Rough figures, taken from calculations and perturbed at random

alpha-Al₂O₃, C_O–Hf_Al by approximate hybrid DFT (HSE06) → association energy (energy released on pairing) for C_O⁺ + Hf_Al⁺ ⇌ (C_O–Hf_Al)²⁺ 0.19 eV
beta-Ga₂O₃ (space group C2/m, no. 12), F_O–N_O by approximate hybrid DFT (HSE06) → association energy (energy released on pairing) for F_O⁺ + N_O⁰ ⇌ (F_O–N_O)⁺ 0.02 eV
wurtzite AlN (space group P63mc), Li on Al's site next to Li on Al's site by approximate hybrid DFT (HSE06) (remark: Li_Al–Li_Al(-4) may not be converged; Li_Al–Li_Al can rearrange into a lower defect) → association energy (energy released on pairing) for Li_Al²⁻ + Li_Al²⁻ ⇌ (Li_Al–Li_Al)⁴⁻ -2.11 eV
monoclinic HfO₂ (space group P2₁/c, no. 14), Ba_Hf–N_O by approximate hybrid DFT (HSE06) (remark: the host may rearrange around Ba_Hf(0)) → association energy (energy released on pairing) for Ba_Hf⁰ + N_O²⁺ ⇌ (Ba_Hf–N_O)²⁺ 3.32 eV
4H-SiC (space group P63mc), C on Si's site next to interstitial F by approximate hybrid DFT (HSE06) (remark: the host may rearrange around C_Si–F_i(+1); C_Si–F_i can rearrange into a lower defect) → association energy (energy released on pairing) for C_Si⁰ + Fᵢ⁺ ⇌ (C_Si–Fᵢ)⁺ 1.1 eV
InGaZnO4 (space group P2/m), F on O's site next to Li on Zn's site, an ordered alloy by approximate hybrid DFT (HSE06) → association energy (energy released on pairing) for F_O⁺ + Li_Zn⁻ ⇌ (F_O–Li_Zn)⁰ 1.11 eV
monoclinic ZrO₂ (space group P2₁/c, no. 14), Ti_Zr–V_Zr by approximate hybrid DFT (HSE06) (remark: Ti_Zr–v_Zr can rearrange into a lower defect; v_Zr can rearrange into a lower defect) → association energy (energy released on pairing) for Fermi level in the middle of the gap 0.89 eV
alpha-GaN, Al_Ga–Cd_Ga by approximate hybrid DFT (HSE06) → association energy (energy released on pairing) for Al_Ga⁰ + Cd_Ga⁻ ⇌ (Al_Ga–Cd_Ga)⁻ 0.42 eV
zinc-blende SiGe (space group F-43m), C on Si's site next to P on Ge's site, an ordered alloy by approximate hybrid DFT (HSE06) (remark: C_Si–P_Ge(+1) can rearrange into a lower defect; C_Si(0) can rearrange into a lower defect) → association energy (energy released on pairing) for C_Si⁰ + P_Ge⁺ ⇌ (C_Si–P_Ge)⁺ -0.65 eV
wurtzite ZnO (space group P63mc), Al on Zn's site next to Li on Zn's site by approximate hybrid DFT (HSE06) (remark: Li_Zn probably holds its hole too weakly here) → association energy (energy released on pairing) for Al_Zn⁺ + Li_Zn⁻ ⇌ (Al_Zn–Li_Zn)⁰ 0.23 eV
diamond cubic Si (space group Fd-3m), Au on Si's site next to a vacancy of Si by approximate hybrid DFT (HSE06) (remark: the host may rearrange around v_Si(-2)) → association energy (energy released on pairing) for Fermi level at the conduction band minimum 3.09 eV
zinc-blende GaAs (space group F-43m), C on As's site next to interstitial H by approximate hybrid DFT (HSE06) → association energy (energy released on pairing) for neutral defects 2.31 eV
hexagonal La₂O₃ (space group P3̄m1, no. 164), Al_La–N_O by approximate hybrid DFT (HSE06) (remark: the host may rearrange around Al_La–N_O(+7); Al_La–N_O(+7) may not be converged; the host may rearrange around N_O(+7); N_O(+7) may not be converged) → association energy (energy released on pairing) for Al_La⁰ + N_O⁷⁺ ⇌ (Al_La–N_O)⁷⁺ 1.72 eV
monoclinic ZrHfO₄ (space group Pc, no. 7), Al_Hf–Al_Hf, ordered arrangement of the alloy atoms by approximate hybrid DFT (HSE06) → association energy (energy released on pairing) for Al_Hf⁻ + Al_Hf⁻ ⇌ (Al_Hf–Al_Hf)²⁻ -0.06 eV
rhombohedral AlLaO₃, Si_Al–V_La by approximate hybrid DFT (HSE06) → association energy (energy released on pairing) for Fermi level at the conduction band minimum 0.44 eV